Within ML-r2SCAN, KSr$_2$Nb$_3$Tc$_8$Sn$_5$ in P4/mmm, no. 123 is found to have a shear modulus of elasticity of 32 GPa.

CeLa$_2$Ni$_4$In$_2$ in C2/m, no. 12 was studied in ML-r2SCAN, where its shear modulus of elasticity equals 24 GPa.

Mg$_2$VGdO$_6$ in R3, no. 146 was studied in ML-LDA, where its shear modulus of elasticity equals 65 GPa.

USbTe in P4/nmm, no. 129 was studied in ML-r2SCAN+rVV10, where its shear modulus of elasticity equals 39 GPa.

Within ML-r2SCAN, Cu$_{28}$Be$_3$Ge$_5$ in Cm, no. 8 is found to have a shear modulus of elasticity of 50 GPa.

Within ML-r2SCAN, Mn8Co13N8 in I-4m2 is found to have a shear modulus of elasticity of 106 GPa.

BaCa$_2$BO$_4$F in I4/mcm, no. 140 was studied in ML-r2SCAN, where its shear modulus of elasticity equals 57 GPa.

Within ML-r2SCAN+rVV10, K$_2$HgGeTe$_4$ in I$\bar{4}$2m, no. 121 is found to have a shear modulus of elasticity of 12 GPa.